# Output of a DFT surrogate for known or invented materials (not calculations)

ML-r²SCAN+rVV10 run on SmAuSb₂ (No. 129) (remark: 4f levels left out) finished: estimated bandgap energy = 0.00 eV